Estimates for ideal, clean interfaces

1. cubic Ca(111) with a cubic TiN(100) overlayer: ML-estimated r2SCAN+rVV10 W_sep 1.06 J/m2
2. Fm-3m SrCl2(110) on P3121 GeO2(10-11): ML-estimated r2SCAN+rVV10 W_sep 1.02 J/m2
3. trigonal CaI2(0001) with a trigonal BeF2(10-11) overlayer: ML-estimated r2SCAN+rVV10 W_sep 0.17 J/m2
4. hexagonal K3Bi(10-10) with a cubic KCl(110) overlayer: ML-estimated r2SCAN+rVV10 W_sep 0.29 J/m2
5. I4/mmm Sr4As2O(001) on Fm-3m CaSe(100): ML-estimated r2SCAN+rVV10 W_sep 0.41 J/m2
6. orthorhombic RuGa2(001) with an orthorhombic Sr2Si(010) overlayer: ML-estimated r2SCAN+rVV10 W_sep 2.06 J/m2
7. I4/mcm Co2B(101) on Cmcm YGe3(010): ML-estimated r2SCAN+rVV10 W_sep 3.66 J/m2
8. P63/mcm Zr5Si3(10-10) on R-3m KSmS2(10-14): ML-estimated r2SCAN+rVV10 (remark: this method failed a lab check: work of separation) W_sep 1.51 J/m2
9. Fm-3m LaTe(100) on Fm-3m Ag(100): ML-estimated r2SCAN+rVV10 W_sep 1.19 J/m2
10. orthorhombic Ni2Si(001) with an orthorhombic Y4C5(010) overlayer: ML-estimated r2SCAN+rVV10 W_sep 3.34 J/m2
11. Cu(111)/B-terminated aluminium diboride-type MgB2(0001) interface: ML-estimated r2SCAN+rVV10 (remark: this method has passed no lab check, and failed one on pairs that react) W_sep 4.03 J/m2
12. CuPd(110)/orthorhombic perovskite-type LaScO3(001) interface: ML-estimated r2SCAN+rVV10 (remark: this method failed a lab check: a work of adhesion's change between two substrates) W_sep 1.4 J/m2